Machine-learning estimates for real and hypothetical materials (not simulated directly).

BeZnSi2P4 (I-4) by ML-GW (G0W0 from r2SCAN) → predicted band gap 2.20 eV
AsCe3S3 (P213) by ML-HSEsol → predicted band gap 1.94 eV
AgGe3ScTe5 (R3m) by ML-HSE06 → predicted band gap 1.12 eV
In2(CN2)3 (P6322) by ML-HSE06 → predicted band gap 3.29 eV
O11PbSb4 (P6322) by ML-DD-r2SCANH with spin-orbit coupling → predicted band gap 4.12 eV
Ba3Hf4N7Y (P-3m1) by ML-HSE06 → predicted band gap 0.00 eV
NP3Sr5 (Imma) by ML-HSE06 → predicted band gap 1.54 eV
BiO6PPt (P-31c) by ML-GW (G0W0 from r2SCAN) → predicted band gap 3.22 eV
Rb3MgCl5 (I4/mcm) by ML-HSE06 → predicted band gap 5.93 eV
BaGa2O6Zr (C2/m) by ML-HSE06 → predicted band gap 5.31 eV
AgSSeY (P3m1) by ML-HSE06 → predicted band gap 2.65 eV
Ra3Gd9Sn4Bi6PbO36 (P4mm) by ML-HSE06 → predicted band gap 0.26 eV
Th2CdZnAs2P2 (R3m) by ML-HSE06 → predicted band gap 0.99 eV
ordered Mg0.75Hg0.25Te (P-4m2) by ML-G0W0 with spin-orbit coupling → predicted band gap 2.21 eV
Cl12CsEu3Rb3Sn (R3) by ML-HSE06 with spin-orbit coupling → predicted band gap 2.65 eV
Cd2MnSe5Sn (Cmc21) by ML-HSE06 → predicted band gap 0.11 eV